Rough figures, taken from calculations and perturbed at random

approximate DFT-HSE06 gives B on Si's site next to N on O's site in HfSiO4 (I41/amd) (remark: B_Si–N_O(+1) has rearranged away from the named sites) a (+3/+1) thermodynamic transition level above the valence band edge of 1.64 eV.
approximate DFT-HSE06 predicts that a vacancy of Zn next to interstitial H in InGaZnO4 (P2/m) (an ordered alloy) (remark: the host may rearrange around v_Zn–H_i(+1)) has a (+1/-1) thermodynamic transition level above the valence band edge of 0.92 eV.